Machine-learning estimates for materials that may not exist (not calculations).

With ML-r2SCAN, we obtain for the Ga–Si antisite pair in trigonal Ba3 Ga3 Nb1 O14 Si2 (No. 150) (charge: 0) an energy to exchange two nearby atoms of 0.93 eV.
With ML-r2SCAN, we obtain for Ge and Nb on each other's sites in Nb5Ge (Cmmm) (charge: 0) an energy to exchange two nearby atoms of 0.36 eV.
With ML-r2SCAN+rVV10, we obtain for the Ag–Rb antisite pair in orthorhombic Ag1 Rb1 Te1 (No. 51) (charge: 0) an energy to exchange two nearby atoms of 1.77 eV.
Calculations on the O–Hf antisite pair in monoclinic Hf3 Lu4 O23 Pd3 Ti4 (No. 14) (charge: 0) with ML-r2SCAN yield an energy to exchange two nearby atoms of 8.16 eV.